Formula & Theory & ΔG$_{seg}$ (bulk → GB) [eV] \\
\hline
In solute in Ti at 800 K & ML-DFT-r2SCAN & -0.23 \\
Pt solute in Ti at 450 K & ML-DFT-r2SCAN & -0.43 \\
I solute in Cu at 450 K & ML-DFT-r2SCAN & -1.31 \\
Ru solute in Ni at 800 K & ML-DFT-r2SCAN & -0.23 \\
Ca solute in Al at 500 K & ML-DFT-r2SCAN & -1.11 \\
Mg in Cu at 700 K & ML-DFT-r2SCAN & -0.45 \\
Hf solute in Co at 700 K & ML-DFT-r2SCAN & -0.76 \\
Tl solute in Cu at 700 K & ML-DFT-r2SCAN & -0.73 \\
V in an hcp Co matrix (T = 650 K) & ML-DFT-r2SCAN & -0.16 \\
H solute in Ir at 600 K & ML-DFT-r2SCAN & -0.57 \\
Hf in Ti at 400 K & ML-DFT-r2SCAN & -0.15 \\
B in Ni at 850 K & ML-DFT-r2SCAN & -1.58 \\
Mo solute in Ru at 400 K & ML-DFT-r2SCAN & -0.16 \\
Be solute in Cu at 850 K & ML-DFT-r2SCAN & -0.40 \\
Ir in Pt at 750 K & ML-DFT-r2SCAN & 0.05 \\
Li solute in Pt at 400 K & ML-DFT-r2SCAN & -0.02 \\
Zn solute in Ta at 600 K & ML-DFT-r2SCAN & -0.81 \\
Li solute in Mo at 900 K & ML-DFT-r2SCAN & -0.56 \\
Rh solute in Mo at 500 K & ML-DFT-r2SCAN & -1.27 \\
Se solute in Al at 550 K & ML-DFT-r2SCAN & -0.91 \\
Tl solute in Ag at 400 K & ML-DFT-r2SCAN & -0.28 \\
Pt in Al at 900 K & ML-DFT-r2SCAN & -0.55 \\
O solute in Al at 700 K & ML-DFT-r2SCAN & -0.31 \\
Ir solute in Pt at 500 K & ML-DFT-r2SCAN & 0.04 \\